# Approximate values from a learned model for known or invented materials (not first-principles results)

Calculations on K3Hf9GeC (Cmcm, no. 63) with ML-r²SCAN yield a cohesive energy of 5.1 eV/atom. With ML-r²SCAN, we obtain for DyY3In4O12 (R-3) a cohesive energy of 5.9 eV/atom. Calculations on Ni2W3 (C2/c, no. 15) with ML-r²SCAN yield a cohesive energy of 6.6 eV/atom. Calculations on BeGe2As2 (F222, no. 22) with ML-r2SCAN+rVV10 yield a cohesive energy of 3.7 eV/atom. With ML-r²SCAN, we obtain for Ba2SrHg9O12 (P21/c, no. 14) a cohesive energy of 3.0 eV/atom. Calculations on Zn6C5As2 (P-3m1, no. 164) with ML-r2SCAN+rVV10 yield a cohesive energy of 4.1 eV/atom. Calculations on Sr4La2NiRu2O12 (P4/nmm) with ML-r²SCAN yield a cohesive energy of 5.7 eV/atom. With ML-r²SCAN, we obtain for Mg2Al2In3Pt4 (Fddd) a cohesive energy of 4.4 eV/atom. Calculations on Rb2Ba2UO6 (C2/m) with ML-r²SCAN yield a cohesive energy of 5.4 eV/atom. With ML-r²SCAN, we obtain for ordered Hf1.5Ti0.5Zn (P4mm, no. 99) a cohesive energy of 4.6 eV/atom. With ML-r²SCAN, we obtain for Al36(CN)N35 (Cm, no. 8) a cohesive energy of 5.8 eV/atom. Calculations on KHf2Cl7 (Pm) with ML-r2SCAN+rVV10 yield a cohesive energy of 4.5 eV/atom. With ML-r2SCAN+rVV10, we obtain for Tl3K3Se2Te4 (P-62m, no. 189) a cohesive energy of 2.8 eV/atom. With ML-r²SCAN, we obtain for SrPd4P12 (Im-3, no. 204) a cohesive energy of 3.9 eV/atom. With ML-r²SCAN, we obtain for Ni2Cr3Hf (P63/mmc, no. 194) a cohesive energy of 4.4 eV/atom. With ML-r²SCAN, we obtain for Zn2Sn3 (C2/c, no. 15) a cohesive energy of 2.4 eV/atom. With ML-r2SCAN+rVV10, we obtain for C10H17Cl4N3V (P-1, no. 2) a cohesive energy of 4.4 eV/atom. With ML-r2SCAN+rVV10, we obtain for Cs8Cu16Ta7MoS32 (P1, no. 1) a cohesive energy of 4.6 eV/atom. Calculations on Ca4InH6 (I4/mmm, no. 139) with ML-r²SCAN yield a cohesive energy of 2.8 eV/atom. With ML-r2SCAN+rVV10, we obtain for Ba6As2NS (P21/c, no. 14) a cohesive energy of 4.1 eV/atom. Calculations on Li3LaTi2V2O12 (R3, no. 146) with ML-r²SCAN yield a cohesive energy of 6.0 eV/atom. Calculations on Ba2ZnAl4Ge3 (P-4m2, no. 115) with ML-r²SCAN yield a cohesive energy of 3.5 eV/atom. Calculations on V2TaP (Amm2, no. 38) with ML-r²SCAN yield a cohesive energy of 5.9 eV/atom. With ML-r²SCAN, we obtain for Pr5Sc7Ti4InGe2Te2 (Pm, no. 6) a cohesive energy of 4.5 eV/atom. With ML-r²SCAN, we obtain for VCr3Ga2C2 (P3m1) a cohesive energy of 4.7 eV/atom. With ML-r²SCAN, we obtain for Mg2Zn6Pd5Ru6Rh5 (Pmm2, no. 25) a cohesive energy of 4.3 eV/atom. With ML-r2SCAN+rVV10, we obtain for BeGa3AgTe4Se (Cm) a cohesive energy of 3.3 eV/atom. With ML-r²SCAN, we obtain for In6CuO12 (R-3) a cohesive energy of 4.1 eV/atom. Calculations on Sc3TaZn4Ga4Rh (F-43m, no. 216) with ML-r²SCAN yield a cohesive energy of 3.7 eV/atom. Calculations on W2CoRh5 (P4/mmm) with ML-r²SCAN yield a cohesive energy of 6.2 eV/atom. Calculations on Ba2Ag3AlGe4 (P-4m2) with ML-r²SCAN yield a cohesive energy of 3.5 eV/atom. Calculations on ordered GeS0.25Se0.75 (P3m1, no. 156) with ML-r2SCAN+rVV10 yield a cohesive energy of 3.6 eV/atom.